Output of a DFT surrogate for known or invented materials (not simulated directly)

Q: What does ML-r2SCAN+rVV10 give for Eu2SnBr6 [R-3m]?
A: The formation enthalpy is -1.77 eV/atom.

Task: estimate the ML-r2SCAN+rVV10 with HSE06 band edges result for an In-for-Cd substitution in CdZn3Te4 [P-43m] (in the growth that favours it most) (remark: further charges may be stable).
Answer: defect formation energy with EF halfway between the VBM and CBM 0.21 eV

Task: estimate the ML-HSE result for antisite Se on the In sublattice in BaIn2Se4 [Fddd] (remark: further charges may be stable).
Answer: trap level Et − Ev (0/-) 1.25 eV

Q: What does ML-GGA-PBEsol give for a (001)-oriented Hf3Re surface [Immm]?
A: The electron work function is 3.37 eV.

Task: estimate the ML-r²SCAN result for a neutral Ag vacancy in TiPdAgAl [F-43m] (Ag-rich).
Answer: formation energy E_f 0.39 eV

Q: What does ML-r²SCAN give for HgTi2O5 [Pmmn]?
A: The formation enthalpy is -2.54 eV/atom.

Q: What does ML-r2SCAN+rVV10 give for R-3c AlF3(11-20) on I4/m Ba2CaWO6(112) (remark: this method failed a lab check)?
A: The work of separation is 1.66 J m-2.

Task: estimate the ML-r²SCAN result for MnAl8Ge7 [P4mm].
Answer: shear modulus G 35.6 GPa

Q: What does ML-r²SCAN give for Ba2Sc12Pd7 [P-6]?
A: The formation enthalpy is -0.54 eV/atom.

Task: estimate the ML-r2SCAN+rVV10 with HSE06 band edges result for Cl on S's site in Ba2TiS4 [Pnma] (in the growth that favours it most) (remark: further charges may be stable).
Answer: defect formation energy with EF halfway between the VBM and CBM 0.52 eV

Task: estimate the ML-r²SCAN result for As/Y site exchange in YAs [P63/mmc] (charge: 0).
Answer: antisite pair formation energy (nearby sites) 8.39 eV

Q: What does ML-r2SCAN with HSE06 band edges give for a Ba-for-La substitution in SrLaMgTaO6 [Pc] (in the growth that favours it most) (remark: further charges may be stable)?
A: The defect formation energy with EF halfway between the VBM and CBM is -0.13 eV.